# Output of a DFT surrogate for known or invented materials (not simulated directly)

ML-DFT (r2SCAN) run on cubic MnGa8Fe2Co4Os [F-43m] finished: Drude plasma energy ħΩ_p = 2.92 eV
ML-DFT (r2SCAN) run on Zn2OSe [Pna21] finished: G-modulus = 34.0 GPa
ML-DFT (r2SCAN) run on orthorhombic ZnGa2SiN4 [Pmn21], neutral V_N, N-rich limit finished: energy of formation = 4.68 eV
ML-HSE06+D3 run on orthorhombic CoCdO2Br [Pnma] finished: estimated Eg = 2.89 eV
ML-DFT (r2SCAN) run on trigonal Li2TlGaO4 [P-3] finished: hole effective mass mh* = 3.8 m₀
ML-DFT (r2SCAN) run on Y12Ni6Zn [Im-3], (100) surface finished: work function φ = 3.13 eV
ML-r²SCAN+rVV10 with HSE06 band edges run on cubic BP (110) covered by tetragonal ZrO2 (100), coincidence cell 2 finished: VBO (ZrO2 relative to BP) = -3.19 eV
ML-hybrid DFT (HSE06) run on tetragonal BaZnSb2O5 [I-4c2] finished: electronic dielectric constant = 4.02
ML-GW (G₀W₀@r²SCAN) run on SrYScNiO5 [P-31m] finished: estimated Eg = 4.16 eV
ML-DFT (r2SCAN) run on orthorhombic HfMnInCu [Pmmm] finished: G-modulus = 54 GPa
ML-r²SCAN+rVV10 run on amorphous C56H36Si8 (2.274 g/cm3) (remark: a learned potential made the glass) finished: ΔEf = 0.26 eV atom⁻¹
ML-r²SCAN+rVV10 run on Cs9NaH4PdSe2S6 [C2/c] finished: formation energy = -1.04 eV atom⁻¹